TlCdScF6 (Imma) / ML-r²SCAN / predicted energy gap 5.12 eV
cubic NiPd8Be7 (Pm-3m) / ML-r²SCAN / predicted energy gap 0.00 eV